Approximate values from a learned model for possibly hypothetical materials (not simulated directly)

According to ML-hybrid DFT (HSE06), CaCrF6 in Fm-3m has a birefringence of 0.00. At the ML-r2SCAN and r2SCAN+rVV10 level, MgCd$_8$TeS$_8$ in P-62c shows a birefringence of 0.01.